Estimates for ideal, clean interfaces

When hexagonal WC (101̄0) on a trigonal ZrTe₂ (0001) substrate is calculated with ML-r2SCAN+rVV10, the separation work is 0.5 J/m².
When cubic Cu (110) on an orthorhombic NaAlF₄ (010) substrate is calculated with ML-r2SCAN+rVV10 (remark: this method failed a lab check: work of separation), the separation work is 0.5 J/m².
We ran ML-r2SCAN+rVV10 on cubic MgAu (111) on a TaN (112̄0) (P6̄m2) substrate and found that its separation work is 2.7 J/m².
We ran ML-r2SCAN+rVV10 on cubic Cu (100) on a monoclinic TaTe₂ (201̄) substrate and found that its separation work is 1.3 J/m².
When F-43m TiNiSn(110) on I41/a SrWO4(001) is calculated with ML-r2SCAN+rVV10, the separation work is 0.9 J/m².
When R-3m Pt2Te3(0001) on P63/mcm Zr5Si3(0001) is calculated with ML-r2SCAN+rVV10, the separation work is 2 J/m².
When tetragonal Nb₅Ge₃ (110) on a rhombohedral Mo₃Te₄ (011̄2) substrate is calculated with ML-r2SCAN+rVV10, the separation work is 2 J/m².
When tetragonal MnIr (112) on a monoclinic In₂Ge₂O₇ (110) substrate is calculated with ML-r2SCAN+rVV10 (remark: this method failed a lab check: work of separation), the separation work is 2 J/m².
We ran ML-r2SCAN+rVV10 on Fm-3m TbTe(100) on I4/mmm Na2HgO2(110) (remark: this method failed a lab check: work of separation) and found that its separation work is 1.1 J/m².
We ran ML-r2SCAN+rVV10 on hexagonal ZrB₂ (101̄1) on a monoclinic MgWO₄ (010) substrate (remark: this method failed a lab check: work of separation) and found that its separation work is 1 J/m².
We ran ML-r2SCAN+rVV10 on hexagonal Mo₂GaC (0001) on a cubic Si (110) substrate (remark: this method failed a lab check: work of separation) and found that its separation work is 4.2 J/m².
When Pbam Bi2Al4O9(010) on Pnma SrTa2O6(100) is calculated with ML-r2SCAN+rVV10, the separation work is 0.9 J/m².